Neural-network predictions for known or invented materials (not first-principles results)

[ML-r2SCAN+rVV10 with HSE06 band edges] tetragonal ZrO2(001)/GePSe(001) [Pnna]: valence band discontinuity ΔEv (positive if higher in ZrO2) = -2.02 eV
[ML-r2SCAN meta-GGA] SrLa5F17 in Cm: ε(0) = 13.6
[ML-r2SCAN meta-GGA] FeAu7Ge2 in I4/mmm: K0 = 121 GPa
[ML-HSE06 hybrid DFT] K3NaCd2F9 in P-3m1: estimated energy gap = 0.00 eV
[ML-r2SCAN+rVV10] LuPdO6 in P1: CBM effective mass = 6.7 m0
[ML-r2SCAN meta-GGA] ScIr4Si2 in Pnnm, (121) surface: vacuum work function = 4.79 eV
[ML-r2SCAN meta-GGA] GaV on top of a-Al2O3 (remark: a learned potential made the glass; this method failed a lab check): eWF = 4.17 eV
[ML-r2SCAN+rVV10 with HSE06 band edges] ordered Hg0.75Zn0.25S in P-43m, Al_Zn defect (remark: further charges may be stable): (+1/0) charge transition level above the VBM = 1.02 eV
[ML-HSE06 + SOC] ZnS0.0625Se0.9375/Al0.875Ga0.125P0.625Sb0.375 on Si0.25Ge0.75(001) (remark: this method failed a lab check): conduction band discontinuity ΔEc (positive if higher in Al0.875Ga0.125P0.625Sb0.375) = 0.03 eV
[ML-HSE06 + SOC] In0.4375Ga0.5625As0.8125P0.1875/InP on In0.5625Ga0.4375As(110) (remark: this method failed a lab check): conduction band discontinuity ΔEc (positive if higher in InP) = 0.28 eV
[an ML model of a dielectric-dependent hybrid + SOC] YScO3/KTaxSb1−xO3 (x = 0.5) heterojunction on a (001) LaAlO3 substrate (remark: this method failed a lab check): valence band discontinuity ΔEv (positive if higher in YScO3) = 0.63 eV
[ML-r2SCAN meta-GGA] a-Ti24.4Si3.8W3.8O67.9 (remark: a learned potential made the glass): static dielectric constant ε0 = 21.0
[ML-r2SCAN meta-GGA] a-Ge24.7Ti11.1O49.4N14.8 (remark: a learned potential made the glass): estimated Eg including tail states = 2.35 eV
[ML-r2SCAN meta-GGA] Sc8CuNi3Ir4 in Cmmm: K0 = 142 GPa
[ML-r2SCAN meta-GGA] BaRhF5 in P212121: ε(0) = 7.9
[ML-r2SCAN meta-GGA] K2ZnSnO4 in I-42m, (110) surface plane: valence band maximum below the vacuum level = 3.98 eV
[ML-r2SCAN meta-GGA] AgInGa4Te8 in C2, (100) surface plane: valence band maximum below the vacuum level = 5.25 eV
[ML-r2SCAN with hybrid band edges] amorphous Si1O1.71N0.19 on Ge (remark: a learned potential made the glass; this method failed a lab check): conduction band discontinuity (Si1O1.71N0.19 relative to Ge) = 4.21 eV
[ML-r2SCAN with HSE06's shift] a-Sn21.8Mg10.2Al3.8In1.9O62.3 (remark: a learned potential made the glass; this method failed a lab check): estimated Tauc gap = 2.77 eV
[ML-r2SCAN meta-GGA] Sr2Ca4WO8 in C2/m, neutral O vacancy, O-rich: defect formation enthalpy ΔHf = 6.24 eV
[ML-r2SCAN meta-GGA] Cs2HgO2 in I4/mmm (remark: without LO-TO splitting): top zone-centre optical mode = 622 cm⁻¹
[ML-HSE06 + SOC] In0.3125Ga0.6875As0.125Sb0.875/In0.25Al0.1875Ga0.5625Sb on In0.25Al0.75Sb(001) (remark: this method failed a lab check): valence band discontinuity ΔEv (positive if higher in In0.3125Ga0.6875As0.125Sb0.875) = 0.07 eV
[ML-r2SCAN meta-GGA] MgGa2Si10O24 in Cm: elastic shear modulus = 25.9 GPa
[ML-r2SCAN+rVV10] Ag(111) grown on Ta5B6(010) (remark: this method failed a lab check): work of separation W_sep = 2.90 J/m^2